Estimates for ideal, clean interfaces

TaB(010) [Cmcm]/WB(001) [I4₁/amd] junction by ML-r2SCAN+rVV10 → W_sep 7.06 J/m²
BeF₂(011̄1) [P3₁21]/RbCaF₃(100) [Pm3̄m] junction by ML-r2SCAN+rVV10 → W_sep 1.25 J/m²
W(100) [Pm3̄n]/Cr₃Si(100) [Pm3̄n] junction by ML-r2SCAN+rVV10 → W_sep 5.35 J/m²
RbCaF₃(100) [Pm3̄m]/BP(100) [F4̄3m] junction by ML-r2SCAN+rVV10 → W_sep 1.04 J/m²
VP(101̄0) [P6₃/mmc]/CaHCl(001) [P4/nmm] junction by ML-r2SCAN+rVV10 (remark: this method failed a lab check: work of separation) → W_sep 0.2 J/m²
BaO(001)/Rh(001) interface by ML-r2SCAN+rVV10 (remark: this method failed a lab check: a work of adhesion's change between two substrates) → W_sep 1.32 J/m²
Pa-3 PdSb2(111) on Fd-3m NdPt2(111) by ML-r2SCAN+rVV10 → W_sep 2.73 J/m²
TbHg(100) [Pm3̄m]/RbErS₂(101̄4) [R3̄m] junction by ML-r2SCAN+rVV10 (remark: this method failed a lab check: work of separation) → W_sep 1.63 J/m²
YMg(110) [Pm3̄m]/SrTiO₃(100) [Pm3̄m] junction by ML-r2SCAN+rVV10 (remark: this method failed a lab check: work of separation) → W_sep 1.95 J/m²
SrN₆(011) [Fddd]/La₂O₂Se(011̄1) [P3̄m1] junction by ML-r2SCAN+rVV10 → W_sep 0.42 J/m²
SrNbO₃(010) [Pnma]/NdCd(110) [Pm3̄m] junction by ML-r2SCAN+rVV10 → W_sep 2.05 J/m²
ZrSiSe(001) [P4/nmm]/Ti₂Se(110) [Pnnm] junction by ML-r2SCAN+rVV10 → W_sep 1.79 J/m²